# Surrogate-model predictions for possibly hypothetical materials

ML-r2SCAN+rVV10 with HSE06 band edges run on Ru(0001) coating on B2O3(01−11) finished: electron barrier = 3.37 eV